Estimated by a model fitted to DFT

Task: estimate the ML-estimated r2SCAN+rVV10 result for tetragonal Ta$_2$B(101) deposited on B2 TbMg(100).
Answer: W$_{sep}$ 3.3 J m-2

Q: What does ML-estimated r2SCAN+rVV10 give for rock-salt TbAs(100) deposited on rutile IrO$_2$(101)?
A: The W$_{sep}$ is 2.32 J m-2.

Task: estimate the ML-estimated r2SCAN+rVV10 result for P6222 TaGe2(0001) on Fd-3m NdMg2(100).
Answer: W$_{sep}$ 2.55 J m-2

Task: estimate the ML-estimated r2SCAN+rVV10 result for cubic TaC(100) deposited on orthorhombic CsS(011) (remark: this method failed a lab check: work of separation).
Answer: W$_{sep}$ 0.43 J m-2

Task: estimate the ML-estimated r2SCAN+rVV10 result for Cmcm NiB(010) on P-62m NaO(10-10) (remark: this method failed a lab check: work of separation).
Answer: W$_{sep}$ 1.27 J m-2

Task: estimate the ML-estimated r2SCAN+rVV10 result for Pnma Sr2Ge(001) on R-3 MgTiO3(01-12).
Answer: W$_{sep}$ 1.05 J m-2

Q: What does ML-estimated r2SCAN+rVV10 give for rhombohedral RbTmO$_2$(10$\bar{1}$4) deposited on rhombohedral Y$_6$WO$_{12}$(11$\bar{2}$0)?
A: The W$_{sep}$ is 1.12 J m-2.

Q: What does ML-estimated r2SCAN+rVV10 give for hexagonal NbAu$_2$(10$\bar{1}$0) deposited on hexagonal Pd$_2$Si(11$\bar{2}$1)?
A: The W$_{sep}$ is 3.88 J m-2.

Task: estimate the ML-estimated r2SCAN+rVV10 result for the interface between Ir(111) and BN(0001) (layered boron nitride structure) (remark: this method failed its lab check).
Answer: W$_{sep}$ 0.44 J m-2

Task: estimate the ML-estimated r2SCAN+rVV10 result for orthorhombic YGe(010) deposited on monoclinic Ni$_3$Sn$_4$(100).
Answer: W$_{sep}$ 2.57 J m-2

Q: What does ML-estimated r2SCAN+rVV10 give for cubic HoTl(100) deposited on fcc Co(100)?
A: The W$_{sep}$ is 3.34 J m-2.

Q: What does ML-estimated r2SCAN+rVV10 give for delafossite PtCoO$_2$(01$\bar{1}$2) deposited on bcc Mo(110)?
A: The W$_{sep}$ is 4.01 J m-2.

Task: estimate the ML-estimated r2SCAN+rVV10 result for orthorhombic Pd$_2$B(101) deposited on rhombohedral Fe$_2$O$_3$(01$\bar{1}$2) (remark: this method failed a lab check: work of separation).
Answer: W$_{sep}$ 1.57 J m-2

Task: estimate the ML-estimated r2SCAN+rVV10 result for cubic AlAs(100) deposited on tetragonal AgIn$_5$Se$_8$(001).
Answer: W$_{sep}$ 1.27 J m-2

Q: What does ML-estimated r2SCAN+rVV10 give for M-LiTa$_3$O$_8$(110) deposited on rock-salt TbN(100)?
A: The W$_{sep}$ is 0.96 J m-2.

Task: estimate the ML-estimated r2SCAN+rVV10 result for tetragonal CuInSe$_2$(101) deposited on post-perovskite CaPtO$_3$(010).
Answer: W$_{sep}$ 1.17 J m-2